Task: estimate the ML-r2SCAN+rVV10 result for C2InSb in P-3.
Answer: bulk modulus B0 61 GPa

Task: estimate the ML-DFT (r2SCAN) result for AuFLaRu in Immm.
Answer: bulk modulus B0 106 GPa

Q: What does ML-r2SCAN+rVV10 give for Rb4Ce3NpS8 in C2?
A: The bulk modulus B0 is 42 GPa.

Task: estimate the ML-r2SCAN+rVV10 result for LuN2NaSn in P6_3mc.
Answer: bulk modulus B0 71 GPa

Q: What does ML-DFT (r2SCAN) give for La2RhZn in P42_12?
A: The bulk modulus B0 is 60 GPa.

Task: estimate the ML-r2SCAN+rVV10 result for Sr2GaSnN in P21/m.
Answer: bulk modulus B0 49 GPa

Q: What does ML-DFT (r2SCAN) give for LaO2Tl in R-3m?
A: The bulk modulus B0 is 74 GPa.

Q: What does ML-DFT (r2SCAN) give for Hg2NiRu2Si in Cmcm?
A: The bulk modulus B0 is 114 GPa.

Q: What does ML-DFT (r2SCAN) give for AgNO3 in R3c?
A: The bulk modulus B0 is 37 GPa.

Task: estimate the ML-DFT (r2SCAN) result for CdZrTa2O8 in P-1.
Answer: bulk modulus B0 173 GPa

Q: What does ML-DFT (r2SCAN) give for Sb6Sr5Zr2 in Pbam?
A: The bulk modulus B0 is 38 GPa.

Task: estimate the ML-DFT-PBEsol result for AgCoLiNaTi4 in P6_3mc.
Answer: bulk modulus B0 66 GPa

Q: What does ML-r2SCAN+U give for CrMgO6Y2 in P-1?
A: The bulk modulus B0 is 169 GPa.

Q: What does ML-DFT (r2SCAN) give for Ac2Ir2O7 in Fd-3m?
A: The bulk modulus B0 is 186 GPa.

Task: estimate the ML-r2SCAN+U+rVV10 result for C4H20MnAs2O10Se2 in P-1.
Answer: bulk modulus B0 20 GPa

Q: What does ML-DFT (r2SCAN) give for Ir2Pt5Sn7Ta6 in P1?
A: The bulk modulus B0 is 171 GPa.